Surrogate-model predictions

ML-predicted r2SCAN+rVV10 predicts that C2/m NbTe₂(20-1)/R-3m RbLaO₂(0001) (remark: this method failed a lab check: work of separation) has a separation work of 0.4 J/m^2. ML-predicted r2SCAN+rVV10 predicts that P6₃/mmc Ti(0001)/Fd-3m LuIr₂(111) has a separation work of 5.6 J/m^2. ML-predicted r2SCAN+rVV10 predicts that Fm-3m NiSi2(110) on Cmc21 K2Se3(100) (remark: this method failed a lab check: work of separation) has a separation work of 0.8 J/m^2. ML-predicted r2SCAN+rVV10 gives I4/mmm TaNi₂(001)/I-4 ZnAl₂Se₄(001) (remark: this method failed a lab check: work of separation) a separation work of 1.8 J/m^2.